These calculated values have been blurred a little, so none is exact

A vacancy–P defect pair (V_Si–P_C) in 4H-silicon carbide [P63mc, no. 186] was studied in approximate HSE06 (remark: P_C–v_Si(0) can rearrange into a lower defect; P_C–v_Si can rearrange into a lower defect; v_Si can rearrange into a lower defect), where its binding energy (positive if they attract) (between neutral defects) equals 4.7 eV.
Within approximate HSE06, N on O's site next to Si on La's site in hexagonal La2O3 [P-3m1] is found to have a transition level above valence band (0/-2) of 4.39 eV.
Within approximate HSE06, an In–Ca defect pair (In_Hf–Ca_Hf) in m-hafnium oxide is found to have a binding energy (positive if they attract) (Fermi level at the conduction band's bottom) of -0.42 eV.
A Ge–Ga defect pair (Ge_Al–Ga_Al) in α-alumina was studied in approximate HSE06, where its binding energy (positive if they attract) (Ga_Al(0) + Ge_Al(-1) → Ga_Al–Ge_Al(-1)) equals -0.01 eV.
Within approximate HSE06, C on Ga's site next to Zn on Ga's site in wurtzite GaN [P63mc] is found to have a transition level above valence band (+1/0) of 1.33 eV.
Ga on Zr's site next to Y on Zr's site in monoclinic ZrO2 [P21/c] was studied in approximate HSE06 (remark: the host may rearrange around Ga_Zr–Y_Zr(0); the host may rearrange around Ga_Zr(+1)), where its binding energy (positive if they attract) (Ga_Zr(+1) + Y_Zr(-1) → Ga_Zr–Y_Zr(0)) equals 2.09 eV.
Within approximate HSE06, a N–Mg defect pair (N_O–Mg_Zn) in B4 zinc oxide (remark: the host may rearrange around Mg_Zn–N_O(+3)) is found to have a transition level above valence band (+3/0) of 0.88 eV.
An Y–Ga defect pair (Y_Zr–Ga_Hf) in ordered Hf0.5Zr0.5O2 [Pc, no. 7] (ordered alloy) was studied in approximate HSE06 (remark: the host may rearrange around Ga_Hf–Y_Zr(+2); the host may rearrange around Ga_Hf–Y_Zr(+1)), where its transition level above valence band (+2/+1) equals -0.12 eV.